According to ML-HSE06 hybrid DFT, Na2SeBr6 (P-31m, trigonal) has a predicted direct gap Eg,dir with spin-orbit coupling included of 2.78 eV.